MoSi2(001) contact on cubic ZnS(110); ML-r²SCAN+rVV10 with HSE06 band edges (remark: this method failed a lab check); electron barrier: 1.39 eV
YSi(010) contact on BaSiO3(001); ML-r²SCAN+rVV10 with HSE06 band edges (remark: this method failed a lab check); electron barrier: 0.79 eV
Pd2Si(10-10) contact on InVO4(001), coincidence cell 2; ML-r²SCAN+rVV10 with HSE06 band edges (remark: this method failed a lab check); electron barrier: 1.45 eV
I4/mcm Fe2B(001) on Cmc21 Ca3Ti2O7(100); ML-r²SCAN+rVV10 with HSE06 band edges (remark: this method failed a lab check); electron barrier: 0.45 eV
Pt(111) contact on rhombohedral InSe(0001); ML-r²SCAN+rVV10 with HSE06 band edges (remark: this method failed a lab check); electron barrier: 0.18 eV
Ti3AlC2(0001) contact on CaIn2P2(0001); ML-r²SCAN+rVV10 with HSE06 band edges (remark: this method failed a lab check); electron barrier: 1.16 eV
Pm-3m LaZn(111) on I-42d AgGaSe2(101); ML-r²SCAN+rVV10 with HSE06 band edges (remark: this method failed a lab check); electron barrier: 0.02 eV
P63/mcm Ti5Si3(10-10) on P42/mnm ZnF2(110); ML-r²SCAN+rVV10 with HSE06 band edges (remark: this method failed a lab check); electron barrier: 0.78 eV
NbRh3(110) contact on CdSiAs2(110); ML-r²SCAN+rVV10 with HSE06 band edges (remark: this method failed a lab check); electron barrier: 0.82 eV
P6/mmm LaCu2(10-10) on P42/mnm GeO2(110); ML-r²SCAN+rVV10 with HSE06 band edges (remark: this method failed a lab check); electron barrier: 0.08 eV
LuPd(100) contact on RbCaF3(100); ML-r²SCAN+rVV10 with HSE06 band edges (remark: this method failed a lab check); electron barrier: 1.03 eV
V3B4(001) contact on Ba3GeO(010); ML-r²SCAN+rVV10 with HSE06 band edges (remark: this method failed a lab check); electron barrier: 0.53 eV
Pd3Sn(100) contact on LuTaO4(010); ML-r²SCAN+rVV10 with HSE06 band edges (remark: this method failed a lab check); electron barrier: 1.38 eV
P41212 Ti5Si4(001) on P2/c LuTaO4(11-1); ML-r²SCAN+rVV10 with HSE06 band edges (remark: this method failed a lab check); electron barrier: 1.25 eV
P42/mnm RuO2(100) on Pnma BaSi2O5(100); ML-r²SCAN+rVV10 with HSE06 band edges (remark: this method failed a lab check); electron barrier: 5.31 eV
Fm-3m LaS(100) on Pnma GdGaO3(100); ML-r²SCAN+rVV10 with HSE06 band edges (remark: this method failed a lab check; 4f levels left out); electron barrier: 1.24 eV
Bi4Se3(0001) contact on AgCd2GaS4(010); ML-r²SCAN+rVV10 with HSE06 band edges (remark: this method failed a lab check); electron barrier: 0.70 eV
Pm-3m ZrRh3(100) on P4/nmm BaHI(001); ML-r²SCAN+rVV10 with HSE06 band edges (remark: this method failed a lab check); electron barrier: 1.25 eV
body-centered cubic W(110) contact on Ba3Nb2O8(01-15); ML-r²SCAN+rVV10 with HSE06 band edges (remark: this method failed a lab check); electron barrier: 1.78 eV
Au(110) contact on InGaAs2(112) [zincblende (110)]; ML-r²SCAN+rVV10 with HSE06 band edges (remark: this method failed a lab check); electron barrier: 0.17 eV
Ti5Si3(10-10) contact on zinc-blende BN(100); ML-r²SCAN+rVV10 with HSE06 band edges (remark: this method failed a lab check); electron barrier: 2.82 eV
Ti(10-11) contact on trigonal SiO2(10-10); ML-r²SCAN+rVV10 with HSE06 band edges (remark: this method failed a lab check); electron barrier: 2.41 eV
ScPt(110) contact on trigonal SiO2(10-10); ML-r²SCAN+rVV10 with HSE06 band edges (remark: this method failed a lab check); electron barrier: 3.13 eV
CuSe2(010) contact on CaWO4(101); ML-r²SCAN+rVV10 with HSE06 band edges (remark: this method failed a lab check); electron barrier: 3.77 eV